Estimates from a network trained on simulations for materials that may not exist

When W on Nb's site in KNaLuNbO5 (space group P4/nmm) is calculated with ML-DD-RSH-CAM (remark: further charges may be stable), the (+1/0) level relative to the valence band maximum is 5.15 eV.
We ran ML-HSE06 on Se on Cr's site in BiCrSe3 (space group Pnma) (remark: further charges may be stable) and found that its (+1/0) level relative to the valence band maximum is 0.59 eV.
We ran ML-HSE06 on interstitial Zr in Zr3GeO8 (space group Immm) (remark: further charges may be stable) and found that its (+1/0) level relative to the valence band maximum is 4.18 eV.
We ran ML-HSE06 on a $\mathrm{W_{Ta}}$ center in SrGaTaO$_{5}$ (space group C2/c) (remark: further charges may be stable) and found that its (+1/0) level relative to the valence band maximum is 3.77 eV.
We ran ML-HSE06 on a $\mathrm{Si_{i}}$ center in LiAlSi (space group F$\bar{4}$3m) (remark: further charges may be stable) and found that its (+1/0) level relative to the valence band maximum is 0.40 eV.
We ran ML-HSE06 on a $\mathrm{Ni_{Pd}}$ center in PdSeO$_{3}$ (palladium selenite) (space group C2/m) (remark: further charges may be stable) and found that its (+1/0) level relative to the valence band maximum is 0.01 eV.
We ran ML-HSE06 on a $\mathrm{F_{S}}$ center in NbS$_{3}$ (niobium trisulfide) (space group P$\bar{1}$) (remark: further charges may be stable) and found that its (+1/0) level relative to the valence band maximum is 0.33 eV.
We ran ML-HSE06 on a $\mathrm{Va_{Bi}}$ center in LaBi$_{3}$S$_{8}$ (space group Cm) (remark: further charges may be stable) and found that its (+1/0) level relative to the valence band maximum is 0.61 eV.
When a $\mathrm{Cl_{O}}$ center in LaV$_{3}$O$_{9}$ (space group P2$_{1}$/m) is calculated with ML-HSE06 (remark: further charges may be stable), the (+1/0) level relative to the valence band maximum is 2.26 eV.
We ran ML-r²SCAN with HSE06 band edges on a $\mathrm{As_{F}}$ center in BaCaAsF (space group P4/nmm) (remark: further charges may be stable) and found that its (+1/0) level relative to the valence band maximum is 0.73 eV.
When Sr on Ag's site in AgAuO2 (space group P21/c) is calculated with ML-HSE06 (remark: further charges may be stable), the (+1/0) level relative to the valence band maximum is 1.78 eV.
When a $\mathrm{Zr_{Ti}}$ center in sillenite-type Bi$_{12}$TiO$_{20}$ is calculated with ML-HSE06 (remark: further charges may be stable), the (+1/0) level relative to the valence band maximum is 0.38 eV.